Every entry in this file is a machine-learned estimate of what the listed functional would return, not a calculated or measured result. Some random noise has been added.

Going by surrogate HSE06, the pair dissociation energy (energy needed to split the neutral pair into isolated neutral defects) for a complex of a single Ag interstitial and one Si atom in place of a host O atom at nearest-neighbour separation in bixbyite In2O3 should be 1.61 eV.
Surrogate r2SCAN+rVV10 puts the relaxed separation work (lower of the values for leaving the impurity on the film or on the substrate) for the Al(001)/TiSi2(111) (C54 structure) boundary decorated with Si at 0.56 monolayer coverage (remark: this method has passed no lab check, and failed one on pairs that react) at 1.8 J/m².
For an interface between NbCr2 and Si(111) containing In substituting for Si (remark: an idealized interface), the interfacial segregation energy (energy at the preferred interface site, taking the semiconductor interior as zero) at the surrogate r2SCAN level of theory is -0.9 eV.
In surrogate r2SCAN+rVV10, the film-substrate work of separation (including relaxation, with the impurity remaining on the surface where it is more stable) associated with Pt(001)/rock salt-type LiCl(001) with C at 0.92 monolayer coverage between film and substrate (remark: this method failed a lab check: a work of adhesion's change between two substrates) is 0.2 J/m².
In this work, the dopant segregation energy for a substitutional N atom located at the Ge(001)/Li (bcc) boundary (remark: an idealized interface) at the surrogate r2SCAN level is -4.5 eV.
Note on an interstitial Au atom sitting between the amorphous Sc0.9Al0.1O1.5 film and the Si(001) surface (remark: an idealized interface; a learned potential made the glass): bulk-to-interface transfer energy (dopant energy at the best interface site minus that in the semiconductor) with surrogate r2SCAN is about -1.11 eV.
We report the surrogate HSE06 neutral complex binding energy for a defect pair in CaF2 with one O atom in an interstitial position next to Pt on the Ca sublattice as about 6.5 eV.
In this work, the interface segregation energy for an interstitial Mn atom sitting between the Pb film and the Si(001) surface (remark: an idealized interface) at the surrogate r2SCAN level is about -0.6 eV.
The surrogate HSE06 data give the association energy (energy released on pairing, with all species neutral) for one Bi atom in place of a host Si atom adjacent to the Al-on-Si substitution in Si as about 1.8 eV.
